Estimates for ideal, clean interfaces

ML-estimated r2SCAN+rVV10 predicts that the cubic NiAl(110)/tetragonal AlGaAs2(112) [zincblende (110)] interface (remark: this method failed a lab check: work of separation) has an interface separation energy of 1.5 J/m2.
ML-estimated r2SCAN+rVV10 predicts that the D88 Ti5Si3(0001)/B2 VTc(111) interface has an interface separation energy of 5.6 J/m2.
ML-estimated r2SCAN+rVV10 predicts that the La(111)/Ga2O3(100) (β-gallia structure) interface (remark: this method failed a lab check: a work of adhesion's change between two substrates) has a work of interfacial separation per unit area of 1.53 J/m2.
ML-estimated r2SCAN+rVV10 predicts that In(101) on LaB6(111) (calcium hexaboride structure) (remark: this method has passed no lab check, and failed one on pairs that react) has a work of interfacial separation per unit area of 0.92 J/m2.
ML-estimated r2SCAN+rVV10 predicts that the monoclinic TaSe3(10-2)/hexagonal Nb3Se4(10-10) interface has an interface separation energy of 1.36 J/m2.
ML-estimated r2SCAN+rVV10 predicts that the cubic Ge(111)/hexagonal MoSe2(0001) interface has an interface separation energy of 0.45 J/m2.
ML-estimated r2SCAN+rVV10 gives the CsCl-type HoHg(111)/B2 ErMg(111) interface an interface separation energy of 2.83 J/m2.
ML-estimated r2SCAN+rVV10 gives the orthorhombic Ti6Ge5(010)/tetragonal Mo2B(001) interface an interface separation energy of 4.12 J/m2.